Estimates, from a fitted model

# ML-estimated atomic volume [Å³]
rhombohedral potassium rubidium thulium sulfide K0.94Rb0.06TmS2 (R-3m), 25
cubic praseodymium iron nickel carbide Pr21Fe8Ni7C12 (Fm-3m), 19.4
Na4MoSe3O14, 14.3
rhodium bismuth bromide RhBiBr6, 30
Al2 As3 O12 Rb3, 15.5
Cr-Ni-Bi compound CrNiBi, 17.8
As3 F11 Ge1 H2 N2, 13.9
monoclinic neodymium rhenium oxide Nd3ReO8 (P2_1/c), 13.5